Neural-network predictions for possibly hypothetical materials.

Compound  Symmetry  Method  Static dielectric constant
C16H12Br2CoN8  P-1  ML-r²SCAN+rVV10 and HSE06  3.96
La3ZnAlO7  P63  ML-r²SCAN  19.4
FePO4  P43  ML-r²SCAN+U  6.41
ZnAl2TeS3  P1  ML-r²SCAN and r²SCAN+rVV10  8.2
Li5PaO5  C2/m  ML-r²SCAN  13.2
PtSeS  P3m1  ML-r²SCAN and r²SCAN+rVV10  20.5
Ag2P2O7  P-43m  ML-r²SCAN+U and HSE06  9.4
KTlCr2P4Se14  I-42m  ML-r²SCAN and r²SCAN+rVV10  11.0